Predictions of a model fitted to DFT for known or invented materials (not simulated directly)

## CaCO3(10-14) [R-3c] on top of La2Hf2O7(110) [Fd-3m]
ML-r2SCAN+rVV10 results
remark: this method failed a lab check
work of separation: 0.94 J/m²

## AlMoIr2 (I4/mmm)
ML-r2SCAN meta-GGA results
compression modulus: 287 GPa